Neural-network predictions for materials that may not exist (not calculations)

Within ML-r²SCAN, Ti3Cu4Ni2Sb6 in P4/nmm is found to have a plasma energy of 2.93 eV. Within ML-r²SCAN, Mg3Cs in P4/mmm, no. 123 is found to have a plasma energy of 4.45 eV. Within ML-r²SCAN, Mg7Ni2Au2 in Imm2, no. 44 is found to have a plasma energy of 5.20 eV. Within ML-r²SCAN, Sr2Rh3Al4Si in P-4m2, no. 115 is found to have a plasma energy of 4.16 eV.